ML estimates for materials that may not exist:

formula  space group  theory  T$_{vis}$ of a 10 nm film [%]
hexagonal Hf$_{4}$CuInN$_{2}$  P$\bar{6}$m2, hexagonal  ML-r2SCAN meta-GGA  26.9